# Neural-network predictions for real and hypothetical materials (not first-principles results)

Tl2Se3 (Cmc2_1) by ML-DD-r2SCANH with spin-orbit coupling => predicted band gap 0.86 eV
Li12AlTlPb6 (F-43m) by ML-r2SCAN meta-GGA => shear modulus 18.0 GPa
SrNiF4 (P2_1/c) by ML-r2SCAN+U => formation energy -3.28 eV/atom
Rb2AsPdAuF13 (P-3m1) by ML-HSE06 hybrid DFT => predicted band gap 2.37 eV
HfW2/3C-SiC (001) stack by ML-r2SCAN meta-GGA => interface energy 1.81 J/m²
K2BaUS4 (P2/m) by ML-HSE06 hybrid DFT => predicted band gap 2.37 eV
a-W-Fe-Ir (22 at.% Fe and 21 at.% Ir, balance W) by ML-r2SCAN meta-GGA (remark: a learned potential made the glass) => formation energy 0.22 eV/atom
InAsO3 (C2/m), O antisite on the In site (OIn), in the growth limit that most favours this defect by ML-r2SCAN+rVV10 with HSE06 band edges (remark: further charges may be stable) => formation energy with Fermi level in mid gap 4.45 eV